Estimates, from a fitted model

Columns: ML-estimated ε_0; ML-estimated thermal conductivity [W/mK]
CoFe₂O₉Pb₃: 28.3 2.55
Br₂OZn₂: 7.0 1.63
Ag₄AlAs₃Sr: 18.3 3.46
AgBiTeMoO8 [I41/a]: 23.2 1.08
LaNbO₆Sr₂: 32.7 1.70
B₂CoO₆Ti: 12.3 6.2
CoO₄Rb₂Ti: 9.4 1.78
CsGdNb₂O₇: 52 1.13
Bi₆CaO₃₀V₈: 31.9 1.59
FeLuO₉Si₃: 8.3 4.31
AsO₂₅Sb₉: 12.5 7.3
B₃GdO₁₀Sr₄: 10.7 1.53
LuTiNbO6: 24.4 2.26
F₄SeW: 6.5 1.44
Cs3NbS4: 7.6 0.82
Lu₂Pb₂S₇: 36.0 0.93
Co₂.₅₈Al₀.₄₂O₄ [Fd3̄m, no. 227]: 10.5 9.3
Ba₂Tb₀.₀₄In₀.₉₆NbMo₀.₀₂O₆.₀₆: 32.0 3.44
Ce₂O₁₉Ta₆: 37.6 3.43
MoS₇V₂: 10.0 3.23
Ba₃LaO₆Rh: 19.3 1.09
AlCuHO₅Si: 7.1 4.47
Cl₃GdH₄O₁₁: 5.8 1.62
Ba₃Ca₂O₁₅Ta₄: 35.3 1.52